Surrogate-model predictions

ML-estimated r²SCAN+rVV10 predicts that TaNi2(001) (I4/mmm) on a TiO(20-1) (C2/m) substrate has a work of separation of 3.15 J/m².